Neural-network predictions (not calculations).

When gold(111) on top of yttrium oxide (110) is calculated with ML-r²SCAN+rVV10 with HSE06 band edges, the n-SBH is 3.31 eV.
We ran an ML model of the study of a defect (r²SCAN, against HSE06's band edges) on the point defect Cu_i in rhombohedral CaMgO6Ti2 (space group R3, #146) (remark: further charges may be stable) and found that its ΔHf of the defect at EF = E_VBM + Eg/2 in its most favorable growth limit is 1.91 eV.
We ran ML-r2SCAN meta-GGA on orthorhombic Rh2Te2Zr7 (space group Imm2, #44) and found that its E_f is -0.72 eV atom⁻¹.
When FeHfS3 (space group Pnma) is calculated with ML-HSE06 hybrid DFT, the electronic contribution to the dielectric constant is 8.4.
When a (001)-oriented surface of monoclinic Be23P14Si3 (space group Pm, #6) (from the bulk band edges) is calculated with ML-r²SCAN+rVV10, the ionization energy is 4.43 eV.
We ran ML-r²SCAN+rVV10 with HSE06 band edges on interstitial Sb in Al2GaSb (space group I-42d) (remark: further charges may be stable) and found that its (0/+) charge transition level above the VBM is 0.48 eV.
When melt-quenched amorphous lanthanum tantalum titanium oxide (La0.5Ta0.4Ti0.1O1.95) is calculated with ML-r²SCAN+rVV10 (remark: a learned potential made the glass), the modulus of elasticity is 87 GPa.
When the gold(111)/single-layer hafnium diselenide junction is calculated with ML-r²SCAN+rVV10, the unrelaxed work of adhesion is 0.58 J/m2.